{"compound": "RbVO(PO4)", "space_group": "P2_12_12_1", "method": "ML-r2SCAN+U and HSE06", "maximum e31,f [C m⁻²]": 0.094}
{"compound": "Ra4SnSe5", "space_group": "I4", "method": "ML-r2SCAN+rVV10 and r2SCAN", "maximum e31,f [C m⁻²]": 0.218}
{"compound": "Mg2Si3Ag8GeS14", "space_group": "P4nc", "method": "ML-DFT (r2SCAN)", "maximum e31,f [C m⁻²]": 0.38}
{"compound": "InAgTeSe", "space_group": "I-42d", "method": "ML-r2SCAN+rVV10 and r2SCAN", "maximum e31,f [C m⁻²]": 0.196}
{"compound": "MnZnTeSO9", "space_group": "Cc", "method": "ML-DFT (r2SCAN)", "maximum e31,f [C m⁻²]": 0.57}
{"compound": "ZrCr5Ga2O12", "space_group": "P1", "method": "ML-r2SCAN+U and HSE06", "maximum e31,f [C m⁻²]": 0.89}
{"compound": "AgMg2GaSe4", "space_group": "I-42m", "method": "ML-DFT (r2SCAN)", "maximum e31,f [C m⁻²]": 0.213}
{"compound": "KCaP3O9", "space_group": "P-6c2", "method": "ML-DFT (r2SCAN)", "maximum e31,f [C m⁻²]": 0.101}
{"compound": "Zn4Be3Si3O12Se", "space_group": "P-43n", "method": "ML-DFT (r2SCAN)", "maximum e31,f [C m⁻²]": 0.065}
{"compound": "Al2Se5", "space_group": "Cc", "method": "ML-r2SCAN+rVV10 and r2SCAN", "maximum e31,f [C m⁻²]": 0.66}
{"compound": "ZrMn3O8", "space_group": "R32", "method": "ML-PBEsol+U", "maximum e31,f [C m⁻²]": 0.39}
{"compound": "W3TcSe8", "space_group": "P-6m2", "method": "ML-r2SCAN+rVV10 and r2SCAN", "maximum e31,f [C m⁻²]": 0.044}
{"compound": "ZnMnCr4Te8", "space_group": "F-43m", "method": "ML-r2SCAN and HSE06", "maximum e31,f [C m⁻²]": 0.053}
{"compound": "Lu3Ta3P2S8", "space_group": "P1", "method": "ML-DFT (r2SCAN)", "maximum e31,f [C m⁻²]": 0.40}
{"compound": "MnSc2Se2S2", "space_group": "Cm", "method": "ML-r2SCAN and PBEsol+U", "maximum e31,f [C m⁻²]": 0.223}
{"compound": "CdMo2TeO9", "space_group": "P21", "method": "ML-DFT (r2SCAN)", "maximum e31,f [C m⁻²]": 1.02}
{"compound": "CuHg2BS4", "space_group": "I-4", "method": "ML-DFT (r2SCAN)", "maximum e31,f [C m⁻²]": 0.66}
{"compound": "MgBi2V2O9", "space_group": "Cmc2_1", "method": "ML-DFT (r2SCAN)", "maximum e31,f [C m⁻²]": 1.24}
{"compound": "BaSrMo2O8", "space_group": "I-4m2", "method": "ML-DFT (r2SCAN)", "maximum e31,f [C m⁻²]": 0.075}
{"compound": "Zr3Bi4O12", "space_group": "I-43d", "method": "ML-DFT (r2SCAN)", "maximum e31,f [C m⁻²]": 0.287}
{"compound": "CaSrMgAsSb", "space_group": "Cmc2_1", "method": "ML-r2SCAN+rVV10 and r2SCAN", "maximum e31,f [C m⁻²]": 0.60}
{"compound": "TiV2O6", "space_group": "P41212", "method": "ML-r2SCAN+U and HSE06", "maximum e31,f [C m⁻²]": 0.58}
{"compound": "MgAsP", "space_group": "I2_12_12_1", "method": "ML-DFT (r2SCAN)", "maximum e31,f [C m⁻²]": 0.147}
{"compound": "SrP", "space_group": "P-62m", "method": "ML-r2SCAN+rVV10 and r2SCAN", "maximum e31,f [C m⁻²]": 0.118}
{"compound": "Mg2ZnTe3", "space_group": "Cc", "method": "ML-r2SCAN+rVV10 and r2SCAN", "maximum e31,f [C m⁻²]": 0.080}
{"compound": "Bi3NiAlS7", "space_group": "P6_3", "method": "ML-r2SCAN and HSE06", "maximum e31,f [C m⁻²]": 0.64}
{"compound": "NdAgSeS", "space_group": "P21", "method": "ML-DFT (r2SCAN)", "maximum e31,f [C m⁻²]": 0.40}
{"compound": "Cs2ZnIn2S5", "space_group": "Cm", "method": "ML-DFT (r2SCAN)", "maximum e31,f [C m⁻²]": 0.269}
{"compound": "AlTi2O5", "space_group": "Cmc2_1", "method": "ML-DFT (r2SCAN)", "maximum e31,f [C m⁻²]": 0.41}
{"compound": "CdGa2S4", "space_group": "I-4", "method": "ML-r2SCAN+rVV10 and r2SCAN", "maximum e31,f [C m⁻²]": 0.280}
{"compound": "AgCuZnSiTeS3", "space_group": "P1", "method": "ML-DFT (r2SCAN)", "maximum e31,f [C m⁻²]": 0.241}
{"compound": "Mg14In2Se7S10", "space_group": "P21", "method": "ML-DFT (r2SCAN)", "maximum e31,f [C m⁻²]": 0.353}